# Properties predicted by machine learning for materials that may not exist (not first-principles results)

| compound | space group | system | functional | remark | result |
|---|---|---|---|---|---|
| AgRb4Cl6 | P4/mnc | - | ML-r²SCAN+rVV10 | - | predicted energy band gap 0.3 eV |
| Li(110) bonded to rutile-structured TiO2(101) | - | - | ML-r²SCAN+rVV10 with HSE06 band edges | - | Schottky barrier Φ_n 0.2 eV |
| ZrTlHBr6 | P1 | - | ML-r²SCAN+rVV10 | - | CBM effective mass 4 mₑ |
| amorphous Ga6Ge13P12Se69 (at.%) | - | - | an ML model of a learned potential | - | ρ_mass 4.0 g/cm3 |
| Im-3m Cr(110) on Fm-3m SrS(100), fit 2 | - | - | ML-r²SCAN+rVV10 | this method failed a lab check | work of separation per unit area 1.0 J m⁻² |
| Au alloyed with Tl (T = 550 K) | - | - | ML-r²SCAN | - | GB segregation free energy -0.4 eV |
| film of CoSn2 on Si(110), with Mg segregation | - | - | ML-r²SCAN | - | areal energy density of the interface 0.6 J m⁻² |
| Al2Ag2Te3Se | C2 | Cl_Te center, in the growth limit that most favours this defect | ML-r²SCAN+rVV10 with HSE06 band edges | further charges may be stable | defect formation enthalpy with the Fermi energy at midgap 1.4 eV |
| Zn3NiCaPt | R3m | - | ML-r²SCAN | - | elastic shear modulus 40 GPa |
| Sn0.0625Si0.9375/Ge0.59375Si0.40625 interface, pseudomorphic on Ge(110) | - | - | ML-HSE06 with spin–orbit coupling | this method failed a lab check | VBM of the first layer relative to the second layer -0.2 eV |
| Pt3Sn(111) bonded to ZnTiO3(10−14) | - | - | ML-r²SCAN+rVV10 with HSE06 band edges | - | Schottky barrier Φ_n 1.7 eV |
| amorphous Si89Na7Ti4 oxide | - | - | ML-r²SCAN+rVV10 | a learned potential made the glass | mass density ρ_m 2.3 g/cm3 |